# Machine-learning estimates for materials that may not exist (not simulated directly)

Calculations on the InP(110)/HfGe interface with ML-r2SCAN with HSE06 band edges (remark: this method failed a lab check) yield an electron barrier of 0.2 eV.
With ML-DFT-r2SCAN, we obtain for orthorhombic NaP3Si2 (space group Fddd) a formation energy of -0.3 eV per atom.
With ML-r2SCAN with HSE06 band edges, we obtain for antisite copper on the indium sublattice in hexagonal CuInO2 (space group P6_3/mmc) (remark: further charges may be stable) a transition level above valence band (0/-1) of 1.1 eV.
With ML-r2SCAN+rVV10, we obtain for bilayer TaSI (remark: this method failed a lab check) a work of separation of 0.30 J/m².
With ML-r2SCANh, we obtain for monoclinic As2Mg4O9 (space group P2_1/c) (remark: without LO-TO splitting) a highest zone-center phonon frequency of 952 cm⁻¹.
Calculations on Sc2CrCo3 (space group P63/mmc) with ML-DFT-r2SCAN yield a predicted band gap of 0.0 eV.
Calculations on a trigonal Ca3P2S8(10-10) slab (space group P-3m1) (from the bulk band edges) with ML-DFT-HSE06 yield an ionization potential of 6.0 eV.
With ML-r2SCAN with HSE06's shift, we obtain for (GeO2)0.79(SiO2)0.21 glass (remark: a learned potential made the glass; this method failed a lab check) a predicted Tauc gap of 5.2 eV.
With ML-DFT-r2SCAN, we obtain for monoclinic LiN8NaTa2W2 (space group C2/c) (remark: without LO-TO splitting) a highest zone-center phonon frequency of 986 cm⁻¹.
With ML-DFT-r2SCAN, we obtain for an orthorhombic Au5Mg6Sn(001) slab (space group Immm) a surface energy of 0.8 J/m².
Calculations on the Al0.875Ga0.125As0.8125P0.1875–In0.1875Al0.375Ga0.4375As heterointerface, pseudomorphic on AlAs0.6875P0.3125(001) with ML-HSE06 with spin–orbit coupling (remark: this method failed a lab check) yield a hole barrier from the first layer into the second of -0.5 eV.
With ML-DFT-r2SCAN, we obtain for the (10-13) surface of Ru3Ga (space group P63/mmc) a surface energy of 2.0 J/m².
Calculations on Pt3Be on an a-SiO2 substrate with ML-DFT-r2SCAN (remark: a learned potential made the glass) yield a unrelaxed work of separation of 0.6 J/m².
Calculations on rhombohedral InSb2Sn (space group R-3m) with ML-DFT-r2SCAN yield a resistivity at 300 K of 15 μΩ cm.
With ML-DFT-r2SCAN, we obtain for hexagonal AgGdPb (space group P6_3mc) a predicted band gap of 0.0 eV.
With ML-r2SCAN with hybrid band edges, we obtain for amorphous Sc0.8Si0.2O1.6 on Si (remark: a learned potential made the glass; this method failed a lab check) an electron barrier of 1.8 eV.
Calculations on V_O migration in pyrochlore O7Sn2Tb2 (ion charge: 2, path: the easiest) with ML-r2SCAN on a learned potential's paths yield a migration barrier of 0.8 eV.
With ML-HSE06 with spin–orbit coupling, we obtain for Al0.3125Ga0.6875P/AlP on Al0.375Ga0.625As(001) (remark: this method failed a lab check) an electron barrier from the first layer into the second of -0.3 eV.
Calculations on the gallium interstitial in monoclinic Ag2In2S5Zn (space group Cm) with an ML model of the study of a defect (r2SCAN, against HSE06's band edges) (remark: further charges may be stable) yield a defect's formation energy in mid-gap, under the growth that favours it of 2.0 eV.
With ML-DFT-r2SCAN, we obtain for AlFe3Pd24PtRh3 (space group R3) a plasma frequency of 3.6 eV.
Calculations on Ga0.75Ba0.15Ti0.1O1.147N0.219 glass with ML-DFT-r2SCAN (remark: a learned potential made the glass) yield a static dielectric constant of 13.
With ML-DFT-r2SCAN, we obtain for a triclinic As2CdIn2Mg3N8(011) slab (space group P1) an ionization potential of 4.7 eV.
With ML-DFT-r2SCAN, we obtain for the Si(111)/HfRh interface an interface energy of -0.2 J/m².
Calculations on the GaN(0001)/ZrBi interface with ML-DFT-r2SCAN yield an interface energy of 0.4 J/m².